Please note that all values here are machine-learned estimates of the indicated method's results, not actual calculations or measurements. Some random noise has been added.

The predicted best-site segregation energy for an extra Ni atom between lattice sites at the junction of Ca and Si(110) (remark: an idealized interface), using ML-predicted r2SCAN, is about -1.4 eV.
The ML-predicted HSE06 data give the binding energy Eb (energy cost of separating the pair) for neutral pair from neutral constituents for a Re substitutional on Hf paired with the Nb interstitial in o-HfO2 (No. 29) as 6.1 eV.
For a complex of the O self-interstitial and a Na dopant on a Sn site (O<sub>i</sub>–Na<sub>Sn</sub>) in tetragonal tin monoxide, we find the ML-predicted HSE06 complex binding energy (> 0 is attractive) for neutral pair from neutral constituents to be 0.6 eV.
ML-predicted r2SCAN relaxed adhesion energy (work per area to split the interface, minimized over which surface keeps the impurity) for the CuAu(101)/WO2(100) stack with C at 0.80 monolayer coverage between the layers (remark: not checked against measurements): about 0.7 J/m^2.
For a single O interstitial placed at the Rh-on-Ge(100) interface (remark: an idealized interface), the dopant segregation energy (best interface site relative to the semiconductor interior, negative if the interface is preferred) expected from ML-predicted r2SCAN is about -0.94 eV.
For a complex of one vacancy and three Zn on adjoining lattice sites in Ge with the Cu_i defect attached (remark: all defects neutral), the interstitial-to-cluster binding energy at the ML-predicted HSE06 level of theory is about 2.0 eV.
Based on ML-predicted HSE06, the binding energy Eb (positive = bound) for neutral defects for P on O's site next to vanadium on In's site in bixbyite In2O3 (Ia-3) is estimated at 1.6 eV.
If ML-predicted HSE06 is used for a Si–H defect pair (Si$_\text{O}$–H$_\text{O}$) in o-hafnium oxide (Pca2$_{1}$, #29), the resulting binding energy (positive if they attract) (between neutral defects) is -0.80 eV.
When Ag(111)/baddeleyite-structured HfO2(001) with 6.3 atoms of B per square nanometre between film and substrate (remark: this method failed a lab check: a work of adhesion's change between two substrates) is treated with ML-predicted r²SCAN+rVV10, the relaxed separation work is 0.7 J/m^2.
The ML-predicted HSE06 value of the binding energy (positive if they attract) (between neutral defects) for interstitial F next to interstitial Nb in zinc-blende SiGe (F-43m, an ordered alloy) is 0.82 eV.
Next is an overlayer of TiAl(101) on ZrO2-terminated BaZrO3(001) with a sheet density of 4.5e14 Al atoms per cm² at the buried interface (remark: not checked against measurements), where ML-predicted r2SCAN puts the work of separation (relaxed separated slabs minus the joined interface, per unit area, with the impurity on its preferred side) at 1.1 J/m^2.
For a system consisting of the Ni(001)/bixbyite-structured In2O3(110) junction incorporating B at a coverage of 0.58 ML (remark: this method failed a lab check: a work of adhesion's change between two substrates), the ML-predicted r²SCAN+rVV10 relaxed interfacial work of separation is 2.7 J/m^2.
For the E_bind (isolated defects minus complex) for neutral defects for a defect pair of a gold-for-zinc substitution and a manganese-for-zinc substitution in cubic ZnS, the ML-predicted HSE06 value is 3.3 eV.
The ML-predicted r2SCAN result for the solute segregation energy (energy with the dopant at its preferred interface site less that with it in the semiconductor) of one Co atom in an interstitial position at the interface between Sc3In and Si(110) (remark: an idealized interface) is -2.57 eV.
Density functional theory with ML-predicted r2SCAN puts the dopant segregation energy for the N_i defect at the interface that Si(110) forms with TaV2 (relaxed from COD 1527465) (remark: an idealized interface) at -1.75 eV.
